Estimates for ideal, clean interfaces

hexagonal Y₅Ge₃(101̄0) grown on hexagonal HfB₂(101̄1) by ML-r²SCAN+rVV10 -> work of separation per unit area 3.23 J m⁻²